We used a machine-learned model to estimate what the named method would give for every value below; these are not calculations or measurements. Some random noise has been added.

Applied to the interface between In (101) and Mo₂C (111) containing 7.1e14 atoms/cm² of phosphorus (remark: this method has passed no lab check, and failed one on pairs that react), ML-r²SCAN+rVV10 gives the work of adhesion (energy per area to part the interface into relaxed surfaces, leaving the impurity where the energy is lower) as about 1.4 J/m^2.
Property: interfacial work of separation (both surfaces relaxed, impurity retained by the one that binds it more strongly); system: a film of TiN (001) on Zr-ended ZrB₂ (0001) with 0.59 ML of boron at the interface (remark: not checked against measurements); ML-r²SCAN value: about 2.7 J/m^2.
The table lists the ML-r²SCAN relaxed work of separation (impurity left on the energetically preferred surface) for a layer of Nb (110) on a substrate of Ta₂C (011̄1) with a sheet density of 3.4e14 fluorine atoms per cm² sandwiched between them (remark: not checked against measurements) as 2.1 J/m^2.
Here the interfacial work of separation (both surfaces relaxed, impurity retained by the one that binds it more strongly) for the NiAl (110)/ZrC (001) interface with oxygen impurities at 7.5e14 cm⁻² (remark: not checked against measurements) is given by ML-r²SCAN as 0.6 J/m^2.
Property: work of separation; system: Cr (110)/Y₂SiO₅ (001) with 6.2e14 manganese atoms per square centimetre between film and substrate (remark: not checked against measurements); ML-r²SCAN value: 1.7 J/m^2.
For reference, the ML-r²SCAN work of separation after relaxation for Zn (0001) on LiGaO₂ (100) with hydrogen impurities at 1.1e15 cm⁻² between them (remark: not checked against measurements) is 0.03 J/m^2.
Question: For Pt (001) bonded to GaPO₄ (011̄2) with 6.7e14 manganese atoms per square centimetre in between (remark: not checked against measurements), what is the relaxed separation work in ML-r²SCAN? Answer: about 0.5 J/m^2.
When Na (110) on BaO (001) with 5.7 atoms/nm² of fluorine between them (remark: this method failed a lab check: a work of adhesion's change between two substrates) is treated with ML-r²SCAN+rVV10, the work of adhesion (energy per area to part the interface into relaxed surfaces, leaving the impurity where the energy is lower) is 0.5 J/m^2.
Method: ML-r²SCAN; property: interfacial work of separation; structure: a layer of In (101) on a substrate of CeO₂ (111) with 6.7 fluorine atoms per square nanometre sandwiched between them (remark: not checked against measurements); value: 1.1 J/m^2.
The relaxed separation work obtained with ML-r²SCAN+rVV10 for Cr (110) on WB (112) with 13.0 carbon atoms per square nanometre between them (remark: this method has passed no lab check, and failed one on pairs that react) is about 1.9 J/m^2.
System: Be (0001) deposited over an amount of fluorine equivalent to 2/3 ML on Ti-ended TiB₂ (0001) (remark: not checked against measurements); functional: ML-r²SCAN; relaxed separation work: 0.4 J/m^2.
If ML-r²SCAN is used for LaPO₄ (010) coated with Rh (111), with 5.8 chlorine atoms per square nanometre at the boundary (remark: not checked against measurements), the resulting relaxed separation work (lower of the values for leaving the impurity on the film or on the substrate) is 0.1 J/m^2.
Question: For the Cu (111)/NiGe (210) boundary decorated with chlorine at 0.63 monolayer coverage (remark: not checked against measurements), what is the relaxed separation work (lower of the values for leaving the impurity on the film or on the substrate) in ML-r²SCAN? Answer: 0.7 J/m^2.
The predicted impurity-modified work of separation for an interface holding nitrogen impurities at 1.3e15 cm⁻² between Al (111) and Zr-ended ZrB₂ (0001) (remark: not checked against measurements), using ML-r²SCAN, is 3.0 J/m^2.
The relaxed work of adhesion for the Cu (111)-on-B-ended Mo₂B (001) interface carrying manganese at a dose of 9.0e14 cm^-2 (remark: not checked against measurements), according to ML-r²SCAN, is about 3.4 J/m^2.
In ML-r²SCAN, the work of separation associated with NiAl (110) bonded to rock salt-type TaN (110) with 2.4 atoms of nitrogen per square nanometre in between (remark: not checked against measurements) is 2.21 J/m^2.
